Properties predicted by machine learning for real and hypothetical materials.

Q: What does ML-r2SCAN with HSE06's shift give for amorphous Al-Y-O-N (cation ratio Al:Y = 76:24, N/(N+O) = 0.39) (remark: a learned potential made the glass; this method failed a lab check)?
A: The predicted Tauc gap is 4.3 eV.

Task: estimate the ML-r2SCAN+U and HSE06 result for CoLa2O6Zn [R-3, no. 148].
Answer: static dielectric constant 26

Q: What does ML-r2SCAN meta-GGA give for C2GeS3Y6 [C2/m, no. 12]?
A: The predicted electronic band gap is 0.0 eV.

Task: estimate the ML-r2SCAN+rVV10 result for amorphous Nb–Ga–P (11 at.% Nb, 8 at.% Ga and 81 at.% P) (remark: a learned potential made the glass).
Answer: Young modulus 66 GPa

Q: What does ML-HSE06 hybrid DFT give for C18H14Te [C2/c]?
A: The predicted electronic band gap is 3.3 eV.

Q: What does ML-r2SCAN meta-GGA give for MoV3(112) [Immm, no. 71]?
A: The E_vac − E_F is 4.7 eV.

Task: estimate the ML-r2SCAN meta-GGA result for BK6O6Sb [P21, no. 4].
Answer: static dielectric constant 7

Q: What does ML-r2SCAN meta-GGA give for a film of LaIr2 on AlP(110)?
A: The interfacial energy is 0.4 J/m^2.